These calculated values have been blurred a little, so none is exact

approximate HSE06 gives the 1NN complex of the Ta_Hf substitutional defect with La substituting for Zr in HfZrO4 (Pc) (an ordered alloy) a complex binding energy for total charge +1 of 0.23 eV.
approximate HSE06 predicts that C in place of one B atom next to C replacing a B atom in h-BN (P63/mmc) has a defect-pair binding energy for C_B(0) + C_B(0) → C_B–C_B(0) of 0.15 eV.